Estimated by a model fitted to DFT

formula & space group & case & method & result \\
\hline
In2O3 & Ia-3 & interstitial Ta [+4], bixbyite & ML-r2SCAN & migration enthalpy 1.63 eV \\
Si & - & 0 state of interstitial Ga, diamond-cubic & ML-r2SCAN & migration enthalpy 1.16 eV \\
MgO & - & I atom at an interstitial site in charge state +1, rock-salt & ML-r2SCAN & migration energy 1.72 eV \\
zinc-blende InP & - & diffusing Cr interstitials [+2] & estimated r2SCAN & migration enthalpy 0.96 eV \\
SiC & P63mc & interstitial Co atoms [+1], 4H & ML-HSE06 & rate-limiting migration barrier 2.23 eV \\
GaN & - & Ni(Ga) diffusing via V(Ga) [-2], wurtzite & ML-r2SCAN & migration barrier 2.3 eV \\
zinc-blende GaAs & - & -4 state of the Ba_Ga–V_Ga complex & surrogate r2SCAN & rate-limiting migration barrier 2.45 eV \\
Al2O3 & C2/m & mobile interstitial Br in charge state +3, θ-phase & surrogate r2SCAN & hopping barrier for long-range diffusion 0.99 eV \\
SnO2 & - & +1 state of diffusing Cr interstitials, rutile & estimated HSE06 & energy barrier for diffusion (excluding formation) 0.55 eV \\
GeO2 & - & interstitial W atoms in charge state +4, α-quartz & ML-estimated r2SCAN & kinetic barrier to long-range diffusion 1.7 eV \\
Sc2O3 & Ia-3 & S migration by the vacancy mechanism, bixbyite, on O's site, paired with a vacancy of O, charge 0 & ML-r2SCAN & rate-limiting migration barrier 3.61 eV \\
ZrSiO4 & I41/amd & diffusing Ge interstitials [+2], zircon-type & ML-estimated HSE06 & hopping barrier for long-range diffusion 0.6 eV \\
Y2O3 & Ia-3 & interstitial Cl diffusion, bixbyite, charge +1 & surrogate r2SCAN & migration barrier 1.58 eV \\
C & Fd-3m & Pt_C + V_C complex in the +2 charge state, diamond-cubic & ML-r2SCAN & migration enthalpy 8.93 eV \\
ZnS & - & Ge substituting Zn and migrating via a Zn vacancy carrying total charge 0, zinc-blende & ML-HSE06 & migration energy 1.86 eV \\
ZrO2 & P42/nmc & interstitial Ru atom [+2], tetragonal & estimated HSE06 & migration barrier 2.83 eV \\